1. Sr4Tl4Pt2WO17 (P1): ML-r²SCAN shifted to the HSE06 gap real refractive index (589 nm) 2.7
2. Tc5CS2N2 (R-3m): ML-r²SCAN C13 157 GPa
3. Cu2InAsSe4 (P1): ML-r²SCAN+rVV10 conduction-band density-of-states effective mass 0.7 mₑ
4. V-ended SrVO3(001) (cubic perovskite type) with a CuAu(101) overlayer: ML-r²SCAN+rVV10 (remark: this method failed a lab check) θ_c 102 °